# Surrogate-model predictions for possibly hypothetical materials (not first-principles results)

crystal, symmetry, case, functional, work function [eV]
Ge4 Mo2 Nb2 Ra3 Sn5, Pmma, (001) surface, ML-r²SCAN, 2.05